According to ML-r2SCAN, Ta3WMn4 in Pmmm has a bulk modulus of 274 GPa.

At the ML-r2SCAN level, the (001) surface plane of monoclinic Ba2CdCo4Ge4Pt3 in Cm shows an adsorption energy of H by r2SCAN of -0.33 eV.

At the ML-HSE06 level, Eu on Zn's site in Zn2SiO4 in Pnma (remark: further charges may be stable) shows a transition level above valence band (+1/0) of 2.88 eV.

According to ML-r2SCAN+rVV10, monoclinic Cs3HO8Se2 in C2/c has a shear modulus of 11.1 GPa.

At the ML-r2SCAN+rVV10 level, hexagonal magnesium (0001)/orthorhombic sodium pentasulfide (011), lattice match 3 (remark: this method failed a lab check) shows a work of separation of 1.93 J/m².

At the ML model of a dielectric-dependent hybrid + spin-orbit coupling level, the SrHf0.5Sn0.5O3/strontium hafnate heterojunction, pseudomorphic on SrTiO3(001) (remark: this method failed a lab check) shows an electron barrier from the first layer into the second of -0.40 eV.

At the ML-r2SCAN level, orthorhombic La2Pd5Pt5 in Pmmm shows a predicted band gap of 0.00 eV.

At the ML-r2SCAN level, La8CuIn2 in C2/m shows a phonon-limited resistivity at 300 K of 185 μΩ cm.

According to ML-r2SCAN with HSE06 band edges, AuGa on 3C-SiC(001) (remark: this method failed a lab check) has an electron barrier of 0.45 eV.

According to ML-r2SCAN, hexagonal Ce3Nb in P6_3/mmc has a predicted band gap of 0.00 eV.

At the ML-r2SCAN level, the (110) surface plane of tetragonal Dy5IrS4 in I4/mmm shows a work function of 2.69 eV.

At the ML-r2SCAN+rVV10 level, glassy B0.79Ta0.21O1.71 (remark: a learned potential made the glass) shows a formation energy of -2.64 eV/atom.